* triclinic CoVO₄·5H₂O (space group P1̄, no. 2): ML-r2SCAN+U+rVV10 and HSE06 static dielectric constant 6.02
* monoclinic Sc₈PdAg₂ (space group C2/m, no. 12): ML-r2SCAN meta-GGA predicted bandgap energy 0.00 eV
* tetragonal Zn₂Ni₁₅Sn₈Se₁₅ (space group P4/mmm, no. 123): ML-r2SCAN meta-GGA free-carrier plasma frequency 2.16 eV
* O-terminated diamond(001) covered by ScIr: ML-r2SCAN meta-GGA interfacial energy γ -5.64 J m⁻²
* Mn₂SbTe₂ bilayer: ML-r2SCAN+rVV10 (remark: this method failed a lab check) interfacial work of separation 0.441 J m⁻²
* a-SiO₂/a-HfO₂ heterostructure with a ternary oxide interlayer of 50 cation% Pb and 50 cation% Ti: ML-r2SCAN meta-GGA (remark: a learned potential made the glass; this method failed a lab check; the HfO2 is largely crystalline) change in threshold voltage -0.487 V
* orthorhombic AsON (space group Cmcm, no. 63): ML-r2SCAN meta-GGA clamped-ion permittivity ε∞ computed with the r2SCAN functional 5.83
* triclinic SrNi₃AlO₈ (space group P1, no. 1): ML-r2SCAN+U and PBEsol+U static dielectric constant 12.9
* monoclinic Cs₂CuRhS₄ (space group C2/c, no. 15): ML-r2SCAN+rVV10 CBM effective mass 4.1 m_e
* tetragonal Ba₅Sb₂OSe (space group P4/mmm, no. 123), (201) surface: ML-r2SCAN meta-GGA specific surface energy 0.51 J m⁻²
* rhombohedral KNiVO₄ (space group R3̄, no. 148): ML-r2SCAN+U shear modulus 33.5 GPa
* Td-WTe₂–monolayer arsenene interface: ML-r2SCAN+rVV10 unrelaxed work of separation W_sep 0.26 J m⁻²
* film of Ta(110) on ruthenium diboride-type OsB₂(210): ML-r2SCAN+rVV10 (remark: this method failed a lab check) ideal work of separation (W_sep) 4.78 J m⁻²
* tetragonal TiSn₂Te₃ (space group P4/mmm, no. 123), (001) surface: ML-r2SCAN+rVV10 specific surface energy 0.33 J m⁻²
* monoclinic Cs₂CaCe₂Se₆ (space group C2/m, no. 12): ML-r2SCAN+rVV10 predicted bandgap energy 1.22 eV
* rhombohedral Ti₂Sb₇Mo₄C₅ (space group R3c, no. 161): ML-r2SCAN+rVV10 shear modulus 46.1 GPa